A fitted model's guesses for known or invented materials (not first-principles results).

Crystal & Space group & Method & Magnetic moment [μ_B/atom] \\
\hline
scandium iron antimonide (ScFeSb₂) & No. 129 & ML-r²SCAN & 0.002 \\